Estimated by a model fitted to DFT

MoS2(0001) [R3m] deposited on Zn2SnO4(010) [Imma] [spinel (110)] by surrogate r2SCAN+rVV10 => work of separation 0.49 J m⁻²